# A fitted model's guesses for known or invented materials (not simulated directly)

Crystal & Symmetry & System & Theory & Remark & Result \\
\hline
Mn2TiSe4 & Cm & - & ML-r²SCAN & - & phonon-limited resistivity at 300 K 134 μΩ cm \\
film of LaYO$_3$(100) on SrF$_2$(111) & - & - & ML-r²SCAN+rVV10 with HSE06 band edges & - & valence offset (film less substrate) 3.22 eV \\
Ca$_9$Zr$_6$Cu$_5$Rh$_{15}$ & C2 & - & ML-r²SCAN & - & energy of formation -0.55 eV/atom \\
K$_2$Te$_4$O$_9$ & P$\bar{1}$ & - & ML-r²SCAN & - & mean lattice thermal conductivity with one isotope of each element at 300 K by the Boltzmann equation in r2SCAN 0.81 W/(m K) \\
CsSn$_2$SbTe$_6$Au$_2$(110) surface & C2/m & - & an ML model of the study of adsorption in HSE06+D4 (starting from r²SCAN's structures) & - & adsorption energy of S by HSE06+D4 0.02 eV \\
MgCoO$_4$ & Pnc2 & 300 K & ML-r²SCAN & - & isotopically pure lattice thermal conductivity 20.8 W/(m K) \\
PbBiZnScO6 & Pnma & - & ML-r²SCAN & - & shear modulus 54 GPa \\
largely disordered Hf3Ta on amorphous Al2O3 & - & - & ML-r²SCAN & a learned potential made the glass & unrelaxed work of separation 4.34 J/m² \\
Ba6Au5Ge & Cmmm & (112) surface & ML-RPBE & - & adsorption energy of H by RPBE -0.25 eV \\
tetragonal GeO$_2$(110) contacted by TiSi(001) & - & - & ML-r²SCAN+rVV10 with HSE06 band edges & this method failed a lab check & electron barrier 0.29 eV \\
Mg$_3$Ni$_3$Ge$_2$RhO$_{18}$ & P4/n & - & ML-r²SCAN & - & shear modulus 68 GPa \\
amorphous SiO$_2$-B$_2$O$_3$-BaO-La$_2$O$_3$ (21.7 mol% BaO, 13.3 mol% B$_2$O$_3$ and 7.2 mol% La$_2$O$_3$, balance SiO$_2$) & - & - & ML-r²SCAN with HSE06's shift & a learned potential made the glass; this method failed a lab check & estimated Tauc gap 6.48 eV \\
amorphous Al$_2$O$_3$-SiO$_2$-B$_2$O$_3$ (44.8 mol% Al$_2$O$_3$ and 4.5 mol% B$_2$O$_3$, balance SiO$_2$) & - & - & ML-r²SCAN & a learned potential made the glass & static dielectric constant 6.33 \\
MgZn$_3$Se$_4$ & P$\bar{4}$3m & Se$_{i}$ migration, path: the easiest & ML-r²SCAN on a learned potential's paths & - & migration barrier 0.32 eV \\
Al$_{0.875}$In$_{0.125}$Sb/Cd$_{0.75}$Mg$_{0.25}$Se$_{0.9375}$Te$_{0.0625}$ heterostructure, coherently strained to (110)-oriented ZnTe & - & - & ML-HSE06 + spin-orbit coupling & this method failed a lab check & electron barrier from the first layer into the second -0.96 eV \\
Fd-3m YPt2(100) on I-42m Cu2CdGeSe4(103) & - & - & ML-r²SCAN+rVV10 with HSE06 band edges & this method failed a lab check & electron barrier 0.12 eV \\
Cr$_5$Rh$_6$As & Immm & - & ML-r²SCAN & - & plasma frequency 2.54 eV \\
Pt$_2$Ga$_3$/AlGaN$_2$(0001) contact & - & - & ML-r²SCAN with HSE06 band edges & this method failed a lab check & electron barrier 1.81 eV \\
MgSiO$_3$ & Pbam & - & ML-r²SCAN+U & - & energy of formation -3.02 eV/atom \\
Pd7Ga8 & Pm-3m & (110) surface & an ML model of the study of adsorption in HSE06+D4 (starting from r²SCAN's structures) & - & adsorption energy of OH by HSE06+D4 -0.16 eV \\
Mg3Cr2Ga & R3 & - & ML-r²SCAN & - & plasma frequency 2.32 eV \\
ZrTi$_2$Te & Cmmm & neutral Te vacancy, Te-rich & ML-r²SCAN & - & defect formation energy 4.02 eV \\
ScCdSbTe & P4/mmm & - & ML-r²SCAN+rVV10 & - & estimated band gap 0.00 eV \\
Na$_2$HgO$_2$ & I4/mmm & substitutional Cl impurity at the O site & ML-r²SCAN with HSE06 band edges & further charges may be stable & transition level above valence band (+1/0) 1.82 eV \\
Pd$_3$TeSe$_8$ & R$\bar{3}$m & - & ML-r²SCAN+rVV10 & without LO-TO splitting & top optical phonon 252 cm-1 \\
P3121 GeO2(10-11) on Pm-3m SrTiO3(100) & - & - & ML-r²SCAN+rVV10 with HSE06 band edges & - & valence offset (film less substrate) -1.45 eV \\
Zr$_2$TiSb$_6$(100) surface & Pa$\bar{3}$ & - & ML-r²SCAN+rVV10 & - & surface energy 0.93 J/m2 \\
amorphous Si$_{35}$W$_{31}$Ni$_{18}$Ir$_{16}$ & - & - & ML-r²SCAN & a learned potential made the glass; the modulus is about 15% above a fully relaxed glass's & Young's modulus 193 GPa \\
Sr2PtRhO6 & C2/m & (31-2) surface, from the bulk band edges & ML-r²SCAN & - & ionization energy 5.19 eV \\
TaFe$_9$Ge$_3$(10$\bar{1}$4) surface & R3 & - & ML-r²SCAN & - & surface energy 2.04 J/m2 \\
Hf$_5$Ti$_5$Pt$_6$Rh$_4$ & Fm$\bar{3}$m & pair of Hf_Ti and Ti_Hf antisite defects, charge: 0 & ML-r²SCAN & - & energy to exchange two nearby atoms -0.15 eV \\
LiNdGeO$_4$ & Pbcn & - & ML-r²SCAN & - & mean electron mass 0.52 m_e \\